ML-r2SCAN+rVV10 gives Al(001) on top of CaWO4(001) (remark: this method failed a lab check) a work of separation of 0.57 J/m².

ML-r2SCAN+rVV10 gives TiN(001) on top of AlF3(11−20) (remark: this method failed a lab check) a work of separation of 0.51 J/m².